Pb(110) [Fm-3m]/Si3N4(0001) [P6_3/m] interface
functional: ML-r2SCAN+rVV10
interface dipole Δ: -1.34 eV

MgAu(100) [Pm-3m]/Zr3Al3C5(0001) [P6_3/mmc] interface
functional: ML-r2SCAN+rVV10
contact potential across the interface: 1.69 eV